# Approximate values from a learned model for known or invented materials

compound & symmetry & functional & result \\
\hline
Mo4CO7TeF2 & P1, #1 & ML-HSE06 hybrid DFT & optical dielectric constant 4.85 \\
K2LaSiHO4 & P21/c & ML-r2SCAN meta-GGA & optical dielectric constant 3.05 \\
Zn4V4TlNa3F24 & C2, #5 & ML-HSE06 hybrid DFT & optical dielectric constant 2.32 \\
Sc6Si4Ge2O21 & P1, #1 & ML-HSE06, on the structure from r2SCAN & ε_∞ (HSE06) 3.40 \\
Ba2CaV2O8 & R-3m & ML-r2SCAN meta-GGA & clamped-ion permittivity ε_∞ computed with the r2SCAN functional 3.68 \\
MgSrCaSi2O7 & P2_1, #4 & ML-r2SCAN meta-GGA & optical dielectric constant 2.74 \\
WFeLaO6 & P-31c, #163 & ML-r2SCAN+U and HSE06 & optical dielectric constant 4.60 \\
RuNa2O4 & Pnma, #62 & ML-HSE06 hybrid DFT & optical dielectric constant 3.04 \\
AlAuZr & F-43m, #216 & ML-r2SCAN meta-GGA & clamped-ion permittivity ε_∞ computed with the r2SCAN functional 20.0 \\
TiGaCuS4 & I-4, #82 & ML-r2SCAN meta-GGA & optical dielectric constant 7.95 \\
potassium ozonide & Aea2, #41 & ML-PBE0 & optical dielectric constant 2.11 \\
SnPbF6 & C2/m & ML-r2SCAN meta-GGA & optical dielectric constant 2.57 \\